| crystal | space group | method | resistivity times mean free path [×10⁻¹⁶ Ω m²] |
|---|---|---|---|
| Pd7Ga2 | P-31m | ML-r2SCAN meta-GGA | 14.5 |
| Pt3TaMg3Ge2 | P-62m | ML-r2SCAN meta-GGA | 18.3 |
| KFe12Sb6 | P-31m | ML-r2SCAN meta-GGA | 28.0 |
| LaSrSn | I4mm | ML-r2SCAN meta-GGA | 49.7 |
| HfCuGa | P-6m2 | ML-r2SCAN meta-GGA | 17.4 |
| Zn2FeCu7Pt6 | R32 | ML-r2SCAN meta-GGA | 15.4 |
| Ca4Mn3Ag2 | P1 | ML-r2SCAN meta-GGA | 36.0 |
| La7YCo4Ni16Ir4 | Pnma | ML-r2SCAN meta-GGA | 36.0 |
| Y3NiPd2Zn3 | P-62m | ML-r2SCAN meta-GGA | 14.1 |
| Sc5Ir4Sn | C2/m | ML-r2SCAN meta-GGA | 22.6 |
| BaRh4Sn12 | Im-3 | ML-r2SCAN meta-GGA | 27.7 |
| Lu6C2AsTe3 | C2/m | ML-r2SCAN meta-GGA | 33.8 |